Compound; Symmetry; Case; Method; Remark; Result
bilayer WAg2S4; -; -; ML-r2SCAN+rVV10; this method failed a lab check; work of separation 0.235 J/m²
Pnma CsPbBr3(010) on F-43m BAs(110); -; -; ML-r2SCAN+rVV10 with HSE06 band edges; -; valence offset (film less substrate) -0.59 eV
GaSb₃O₆; Ia3̄, cubic; -; ML-r2SCAN+U; -; hole mass 3.07 m_e
Ba₂Al₉; R3̄c, rhombohedral; -; ML-r2SCAN; -; shear modulus 34.2 GPa
Ac₉Mn₄Tl₃O₄; Pmm2, orthorhombic; -; ML-r2SCAN+rVV10; -; predicted band gap 0.00 eV
interface of InGaAs (50% In) with InAs, pseudomorphic on AlAs(001); -; -; ML-HSE06 with spin–orbit coupling; this method failed a lab check; hole barrier from the first layer into the second -0.16 eV
a-Si₀.₇₃Al₀.₁₇Ti₀.₁OxNy (N/(N+O) = 0.13); -; -; ML-r2SCAN; a learned potential made the glass; predicted gap with tail states 2.48 eV
tetragonal BPO₄(100) deposited on cubic InP(110); -; -; ML-r2SCAN+rVV10; this method failed a lab check; work of separation 0.29 J/m²
amorphous Ga61Al39 oxynitride with 28% N; -; -; ML-r2SCAN+rVV10; a learned potential made the glass; density 4.45 g/cm³
Mn₂Co₇Ni₇; Pca2₁, orthorhombic; -; ML-r2SCAN; -; formation energy -0.06 eV per atom
GdAl20CrW; P1; -; ML-r2SCAN; -; formation energy -0.09 eV per atom
tetragonal PbBrF(001) on a monoclinic MnPS₃(001) substrate; -; -; ML-r2SCAN+rVV10 with HSE06 band edges; -; valence offset (film less substrate) -0.90 eV
hexagonal Pd₂Ge(101̄0) contact on rhombohedral IrF₃(0001); -; -; ML-r2SCAN+rVV10 with HSE06 band edges; this method failed a lab check; electron barrier 2.18 eV
NaAuF4; I4/mcm; (100) surface, from the bulk band edges; ML-r2SCAN; -; ionization energy 8.81 eV
BeSnP2; Pna21; -; ML-r2SCAN; -; electronic permittivity 9.8
Ba₂As₃O₁₀; C2/m, monoclinic; -; ML-r2SCAN+U; without LO-TO splitting; highest zone-center phonon 869 cm⁻¹
IrSi/AlN(0001); -; -; ML-r2SCAN; -; interface energy 2.04 J/m²
FeCo₂Pd₃; P4/mmm, tetragonal; -; ML-r2SCAN; -; shear modulus 74 GPa
Co(0001) on Sr-ended SrSnO₃(010); -; -; ML-r2SCAN+rVV10 with HSE06 band edges; -; electron barrier 0.27 eV
Mo₂SAl₃; P6₃/mmc, hexagonal; -; ML-r2SCAN; -; plasma frequency 3.55 eV
Tc₃Al on top of Al₂O₃; -; -; ML-r2SCAN; a learned potential made the glass; unrelaxed work of separation 1.93 J/m²
Hf₅Mn₄Zn; P4/mmm, tetragonal; (112) slab; ML-r2SCAN; -; surface energy 1.87 J/m²
MnFe₂Co₃; P4/mmm, tetragonal; (103) slab; ML-r2SCAN; -; surface energy 2.74 J/m²
C; P63/mmc; dilute Rh solute; ML-r2SCAN+rVV10; -; heat of solution from its element 5.53 eV
Lu₆Cu₅O₁₂; P2₁, monoclinic; (111̄) slab; ML-PBEsol; -; surface energy 0.89 J/m²
ZnIn₂GeN₄; Pc, monoclinic; vacancy on the N sublattice; ML-HSE06; further charges may be stable; transition level above valence band (0/-1) 2.02 eV
a-Ge₂₂Sb₇Se₁₉Te₅₂; -; -; ML-r2SCAN+rVV10; a learned potential made the glass; density 5.22 g/cm³
interface of β-(Al₀.₃₇₅Ga₀.₆₂₅)₂O₃ with β-Al₀.₂₅In₀.₂₅Ga₁.₅O₃, pseudomorphic on β-Al₀.₂₅In₀.₂₅Ga₁.₅O₃(2̄01); -; -; an ML model of a dielectric-dependent hybrid with spin–orbit coupling; this method failed a lab check; electron barrier from the first layer into the second -0.42 eV
Ba₂La₄PaSe₅S₂; P4/mbm, tetragonal; -; ML-r2SCAN+rVV10; -; predicted band gap 0.00 eV
Ba3CaH2S3; P4/mmm; (210) surface; ML-r2SCAN+D4; -; surface energy 0.53 J/m²
CsPdH; P21/m; -; ML-r2SCAN+rVV10; -; hole mass 2.19 m_e
GaN with a Sc₀.₉Nd₀.₁O₁.₅ overlayer; -; -; ML-r2SCAN with hybrid band edges; "a learned potential made the glass; this method failed a lab check; 4f levels left out"; electron barrier 1.68 eV